# Learned estimates of DFT results for known or invented materials

ML-HSE gives Sr-site Ce in Mg₃N₄SiSr (space group I4₁/a) (remark: further charges may be stable) a transition level ε(+/0) measured from the VBM of 3.3 eV.